Surrogate-model predictions for materials that may not exist (not first-principles results).

- In$_{2}$Sn(10$\bar{1}$0) (space group P6$_{3}$/mmc): ML-r²SCAN specific surface energy 0.35 J/m2
- B$_{2}$S$_{3}$(001) (space group I4$_{1}$/amd): ML-r2SCAN+rVV10 specific surface energy 0.26 J/m2
- In$_{3}$Ga$_{2}$Al$_{5}$Sb$_{8}$P$_{2}$(21$\bar{2}$) (space group P1): ML-r²SCAN specific surface energy 0.60 J/m2
- Gd3Ho3Si4Cl10O12 (space group Fdd2), (010) surface: ML-r²SCAN specific surface energy 0.61 J/m2
- Ti$_{4}$GaN$_{2}$(001) (space group Cmcm): ML-r²SCAN specific surface energy 2.18 J/m2
- MgZn$_{3}$S$_{4}$(001) (space group I4/mmm): ML-r2SCAN+D4 specific surface energy 0.45 J/m2
- Li4CaN2 (space group I41/amd), (118) surface: ML-r²SCAN specific surface energy 0.83 J/m2
- ScSiBi$_{4}$(100) (space group C2/m): ML-r2SCAN+rVV10 specific surface energy 0.37 J/m2
- SrMg$_{6}$Ga$_{4}$(0001) (space group P$\bar{6}$m2): ML-r²SCAN specific surface energy 0.81 J/m2
- Li2SiO3 (space group P212121), (001) surface: ML-GGA-PBEsol specific surface energy 0.76 J/m2
- V$_{8}$Sn(112) (space group I4/mmm): ML-r²SCAN specific surface energy 2.31 J/m2
- K$_{2}$CuSbSe$_{4}$(001) (space group Fddd): ML-r²SCAN specific surface energy 0.13 J/m2
- FeTi2S4 (space group C2/m), (11-1) surface: ML-r²SCAN specific surface energy 0.51 J/m2
- La2SnSi (space group P21/m), (001) surface: ML-r²SCAN specific surface energy 0.71 J/m2
- FeCu$_{2}$(01$\bar{1}$1) (space group P$\bar{3}$m1): ML-r²SCAN specific surface energy 1.77 J/m2
- Ca3Al2Ge3O12 (space group C2), (201) surface: ML-r²SCAN specific surface energy 1.36 J/m2
- Zn$_{2}$GeSiP$_{4}$(100) (space group I$\bar{4}$): ML-r²SCAN specific surface energy 1.08 J/m2
- HfOsPtSi2 (space group P63), (10-10) surface: ML-r²SCAN specific surface energy 1.97 J/m2
- Ag$_{2}$YAlSe$_{4}$(101) (space group I$\bar{4}$): ML-r2SCAN+rVV10 specific surface energy 0.48 J/m2
- Sr$_{2}$CuO$_{2}$(O$_{2}$) (space group P$\bar{1}$), (001)-oriented surface: ML-r2SCAN+U+rVV10 specific surface energy 0.63 J/m2
- HfCo$_{2}$Si$_{2}$(011) (space group Pbcm): ML-r²SCAN specific surface energy 2.22 J/m2
- CsMgI$_{3}$(110) (space group Cmc2$_{1}$): ML-r2SCAN+rVV10 specific surface energy 0.18 J/m2
- Pd$_{3}$S$_{4}$(011) (space group C2/m): ML-DFT-LDA specific surface energy 0.67 J/m2
- Al$_{4}$In$_{5}$(100) (space group I4/mmm): ML-r²SCAN specific surface energy 0.51 J/m2
- Sc$_{3}$Hf$_{2}$B$_{4}$Te$_{3}$(10$\bar{1}$4) (space group P6$_{3}$mc): ML-GGA-PBEsol specific surface energy 1.28 J/m2
- In$_{4}$Se$_{3}$S$_{3}$(110) (space group I4$_{1}$md): ML-r²SCAN specific surface energy 0.37 J/m2
- La$_{6}$AgGa$_{5}$(110) (space group P2): ML-r²SCAN specific surface energy 0.91 J/m2
- Ti$_{2}$Mn$_{40}$Pt$_{3}$(011) (space group P1): ML-r²SCAN specific surface energy 1.72 J/m2
- Ti$_{5}$GaSb$_{2}$(332) (space group I4/mcm): ML-r²SCAN specific surface energy 1.65 J/m2
- Ni$_{3}$RhO$_{6}$(10$\bar{1}$1) (space group R$\bar{3}$): ML-r²SCAN specific surface energy 1.36 J/m2
- Ta$_{9}$Ni$_{21}$Mo$_{2}$WN$_{6}$(110) (space group Fm$\bar{3}$m): ML-r²SCAN specific surface energy 2.63 J/m2
- Ru$_{5}$Rh$_{7}$(100) (space group Cmmm): ML-r2SCAN+rVV10 specific surface energy 3.11 J/m2